Approximate values from a learned model for possibly hypothetical materials.

When amorphous Si$_{0.8}$Nb$_{0.2}$O$_{2.1}$ in contact with 1L-WSe$_2$ is calculated with ML-r2SCAN with hybrid band edges (remark: a learned potential made the glass; this method failed a lab check), the electron barrier from WSe$_2$ into Si$_{0.8}$Nb$_{0.2}$O$_{2.1}$ is 0.83 eV.
We ran ML-r2SCAN with hybrid band edges on amorphous Ho$_2$O$_3$ in contact with Ge (remark: a learned potential made the glass; this method failed a lab check; 4f levels left out) and found that its electron barrier from Ge into Ho$_2$O$_3$ is 2.42 eV.